Surrogate-model predictions

zinc-blende SiC, substitutional K on the C site in the first coordination shell of Au at a site normally held by C; surrogate HSE06; binding energy (positive if they attract) (Au_C(+1) + K_C(+2) → Au_C–K_C(+3)) 1 eV
alpha-Al2O3 (space group R-3c), F_O-Mn_Al complex; ML-estimated HSE06 (remark: shallow levels aren't counted); position of the +2/+1 level above the VBM 1.68 eV
monoclinic ZrO2, complex of copper in place of one zirconium atom and a scandium atom occupying a zirconium site; ML-HSE06; binding energy (positive if they attract) (Cu_Zr(-2) + Sc_Zr(-1) → Cu_Zr–Sc_Zr(-3)) -0.14 eV
monoclinic HfO2, tungsten on the hafnium site next to tungsten substituting for hafnium; ML-HSE06 (remark: shallow levels aren't counted); +2/+1 level relative to the VBM 3.28 eV